Estimated by a model fitted to DFT

With estimated HSE06, we obtain for a defect pair of boron substituting for hafnium and fluorine substituting for oxygen in ferroelectric orthorhombic hafnium dioxide (remark: shallow levels aren't counted) an ε(0/2-) − E_v of 5.21 eV.

Calculations on Ni on Al's site next to Y on Al's site in α-Al2O3 (R-3c) with ML-HSE06 (remark: shallow levels aren't counted) yield an ε(1-/2-) − E_v of 6.65 eV.